Learned estimates of DFT results for possibly hypothetical materials:

## HgCa2As2 (Cmc2_1), at 300 kelvin
ML-r²SCAN results
lattice thermal conductivity κ_pure of isotopically pure material: 1.10 W m-1 K-1

## LaAlSi7P2 (P21/m), temperature: 300
ML-r²SCAN results
lattice contribution to the thermal conductivity at 300 K (directional average, single isotope per element, r2SCAN + BTE): 12.9 W m-1 K-1

## Hg3TeS2 (C2), at 300 kelvin
ML-r²SCAN results
lattice thermal conductivity κ_pure of isotopically pure material: 0.72 W m-1 K-1

## ZrSiTe2O8 (P1), at 300 kelvin
ML-r²SCAN results
lattice thermal conductivity κ_pure of isotopically pure material: 2.30 W m-1 K-1

## CdTe (R3m), at 300 K
ML-r²SCAN results
lattice thermal conductivity κ_pure of isotopically pure material: 4.4 W m-1 K-1

## GaSi (P2_13), at 300 kelvin
ML-r²SCAN results
lattice thermal conductivity κ_pure of isotopically pure material: 7.9 W m-1 K-1

## Rb2MgAt4 (I4/mmm), temperature: 300
ML-r²SCAN+rVV10 results
lattice contribution to the thermal conductivity at 300 K (directional average, single isotope per element, r2SCAN + BTE): 0.48 W m-1 K-1

## lanthana (R-3c), at 300 kelvin
ML-r²SCAN results
lattice thermal conductivity κ_pure of isotopically pure material: 5.7 W m-1 K-1